## TiNi2 (Cmcm), neutral titanium-site vacancy, Ti-rich
ML-r²SCAN results
formation energy: 3.11 eV

## V4RuAu2 (I4/mmm), (110) surface plane
ML-r²SCAN results
surface energy: 1.86 J/m2